Estimates, from a fitted model

The ML-estimated thermal conductivity κ characteristic of Pm<sub>2</sub>S<sub>3</sub> is 2.3 W m⁻¹ K⁻¹.
The ML-estimated bulk modulus characteristic of Al3Ga is 80 gigapascals.
The ML-estimated thermal conductivity κ characteristic of MgRbAs is 2.5 W m⁻¹ K⁻¹.
The ML-estimated thermal conductivity κ characteristic of CoZrAs is 3.2 W m⁻¹ K⁻¹.
The ML-estimated elastic constant C12 characteristic of Fm-3m Ca0.78Cr0.22O is 72 GPa.
The ML-estimated formation energy characteristic of Sm2C3N6 is -0.94 eV per atom.
The ML-estimated average atomic volume characteristic of Ge0.29Sn0.71S is 23.3 Å^3.
The ML-estimated lattice thermal conductivity characteristic of SrSe2 is 1.8 W/(m K).
The ML-estimated band-gap energy characteristic of SnHgN<sub>2</sub> is 0.26 eV.
The ML-estimated formation energy characteristic of V<sub>3</sub>YEu<sub>3</sub>ClO<sub>13</sub> is -3.15 eV per atom.
The ML-estimated Debye temperature Θ_D characteristic of ZnP<sub>1.6</sub>Sb<sub>0.4</sub> is 497 kelvin.
The ML-estimated optical refractive index characteristic of Co<sub>0.44</sub>Rh<sub>1.56</sub>O<sub>3</sub> is 3.00.